compound  theory  remark  result
Pnma Li3PO4(101)/Pnma Ca3SiO(110) interface, fit 2  ML-r2SCAN+rVV10 with HSE06 band edges  -  ΔE_v (Li3PO4 relative to Ca3SiO) -6.03 eV
Fm-3m BaF2(110)/Fdd2 PdF4(110) interface  ML-r2SCAN+rVV10 with HSE06 band edges  -  ΔE_v (BaF2 relative to PdF4) 0.21 eV
R-3m GeSb2Te4(0001)/Cmc2_1 Bi2GeO5(100) interface  ML-r2SCAN+rVV10 with HSE06 band edges  -  ΔE_v (GeSb2Te4 relative to Bi2GeO5) 2.91 eV
Fm-3m SrCl2(111) on I-42d AgAlS2(110), fit 2  ML-r2SCAN+rVV10 with HSE06 band edges  -  ΔE_v (SrCl2 relative to AgAlS2) -2.08 eV
I4/mmm Pr2O2Te(103) on Fm-3m KBr(100)  ML-r2SCAN+rVV10 with HSE06 band edges  4f levels left out  ΔE_v (Pr2O2Te relative to KBr) 3.15 eV
Pnma SrZnO2(001)/Fm-3m RbCl(100) interface  ML-r2SCAN+rVV10 with HSE06 band edges  -  ΔE_v (SrZnO2 relative to RbCl) 1.94 eV
Fm-3m NaF(100)/I4/mmm Ba2ZrS4(001) interface, fit 2  ML-r2SCAN+rVV10 with HSE06 band edges  -  ΔE_v (NaF relative to Ba2ZrS4) -4.23 eV
P-4m2 AlInAs2(100) [zincblende (110)]/Pnma MoO3(100) interface  ML-r2SCAN+rVV10 with HSE06 band edges  -  ΔE_v (AlInAs2 relative to MoO3) 2.76 eV